Machine-learning estimates, not calculations

formula  space group  system  functional  remark  result
hafnon, HfSiO4  -  one Zn atom in place of a host Hf atom and substitutional As on the Si site side by side  estimated HSE06  -  fixed-charge binding energy for As_Si(+1) + Zn_Hf(-1) → As_Si–Zn_Hf(0) 0.64 eV
Si2N2O  Cmc21  +1 state of B in interstitial configuration, orthorhombic  ML-predicted r2SCAN  -  long-range migration barrier 1.52 eV
wurtzite GaN  P63mc  Cl_N-Y_Ga pair  surrogate HSE06  shallow levels aren't counted  +2/0 thermodynamic level below the CBM 0.16 eV
h-BN  P63/mmc  single B vacancy paired with one N atom in an interstitial position at nearest-neighbour distance  ML-estimated HSE06  -  pair binding energy (v_B(-1) + N_i(-1) → v_B–N_i(-2)) 2.72 eV
hcp Ti  -  vacancy-assisted Cl on Ti sites (with V_Ti)  estimated r2SCAN  -  kinetic barrier to long-range diffusion 1.17 eV
θ-Al2O3  -  Be_Al-C_Al complex  ML-HSE06  -  binding energy for all-neutral constituents 4.36 eV
tetragonal rutile tin dioxide  -  interstitial vanadium atom adjacent to a Li substitutional on Sn  surrogate HSE06  -  pair binding energy for neutral defects (energy released on pairing) 8.09 eV
crystalline InGaZnO4, with Ga and Zn ordered in rows  -  O vacancy next to the Sr-on-Ga substitution  ML-HSE06  -  binding energy (Fermi level at the conduction band's bottom) 0.56 eV
2H-MoS2  P63/mmc  Ga_Mo-N_S complex  ML-HSE06  -  reaction energy gain for Ga_Mo(-1) + N_S(0) → Ga_Mo–N_S(-1) 0.21 eV
4H-SiC  P63mc  single Cl interstitial immediately neighbouring Cl on the C sublattice  ML-predicted HSE06  -  binding energy (positive if they attract) (Cl_C(+1) + Cl_i(+1) → Cl_C–Cl_i(+2)) 1.63 eV
monoclinic HfO2  -  1NN complex of an extra Ni atom between lattice sites with a single F interstitial  ML-HSE06  shallow levels aren't counted  (-2/-3) level measured from the valence band maximum 5.6 eV
GeO2  P3121  Fe migration by the interstitial mechanism, α-quartz, charge 0  estimated r2SCAN  -  energy barrier for diffusion (excluding formation) 0.37 eV
rutile TiO2  -  Nb at a Ti site paired with a Fe atom at an interstitial site  surrogate HSE06  shallow levels aren't counted  location of ε(+2/+1) above the valence band edge 2.98 eV
bixbyite Sc2O3  -  scandium vacancy next to interstitial chromium  ML-HSE06  -  binding energy (positive if they attract) (v_Sc(-3) + Cr_i(+3) → v_Sc–Cr_i(0)) 4.67 eV
zinc-blende ZnS  -  1NN complex of the Cl_S substitutional defect with one Mn atom in an interstitial position  ML-estimated HSE06  -  pair binding energy for a Fermi level at the conduction band's bottom 0.76 eV
rhombohedral YOF  -  +3 state of interstitial Nb atoms  ML-estimated HSE06  -  migration barrier 1.96 eV
wurtzite AlN  -  Fe on Al's site next to Ga on Al's site  ML-HSE06  shallow levels aren't counted  depth of the +1/0 level below the CBM 5.16 eV
monoclinic ZrO2  -  substitutional As on the O site next to substitutional Ge on the Zr site  surrogate HSE06  -  binding energy for E_F pinned at mid-gap 1.47 eV
In0.5Ga0.5As, with In and Ga in alternate (001) planes (the real alloy is mostly random)  -  first-neighbour pair formed by N on the As sublattice and Ti on the Ga sublattice  ML-HSE06  -  binding energy (positive if they attract) (N_As(0) + Ti_Ga(+1) → N_As–Ti_Ga(+1)) 0.07 eV
ceria (CeO2)  Fm-3m  Be_i defect with the Fe_i defect as its nearest neighbour  ML-predicted HSE06  shallow levels aren't counted  E(+3/+2) − E_VBM 2.54 eV
SnO  -  C_O-V_O pair with charge +2, tetragonal  ML-estimated HSE06  -  diffusion barrier 1.47 eV
tetragonal SrTiO3  I4/mcm  B_Ti substitutional defect adjacent to K substituting for Ti  ML-predicted HSE06  -  binding energy with the Fermi level at mid-gap 0.57 eV
zinc-blende InP  -  Lu_In-O_i pair  ML-predicted HSE06  -  binding energy (attraction positive) for Lu_In(0) + O_i(0) → Lu_In–O_i(0) 0.34 eV
HfZrO4  Pc  empty O lattice site with the Te-on-O substitution as its nearest neighbour, an ordered alloy  ML-predicted HSE06  -  binding energy when E_F lies at the conduction band's bottom 1.06 eV